La4Co2Rh (space group I-42d); ML-r²SCAN; predicted band-gap energy 0.00 eV
amorphous 45.7Al$_{2}$O$_{3}$–45SiO$_{2}$–9.3Bi$_{2}$O$_{3}$ (mol%); ML-r2SCAN with HSE06's shift (remark: a learned potential made the glass; this method failed a lab check); predicted optical band gap (Tauc) 4.82 eV
amorphous 51.5SnO$_{2}$–22.7B$_{2}$O$_{3}$–25.8GeO$_{2}$ (mol%); ML-r2SCAN+rVV10 (remark: a learned potential made the glass); Young's modulus (Y) 76 GPa
InAlO3 (space group Cc), interstitial O, in the growth that favours it most; ML-r2SCAN+rVV10 with HSE06 band edges (remark: further charges may be stable); energy of defect formation with the Fermi level at the gap centre 2.95 eV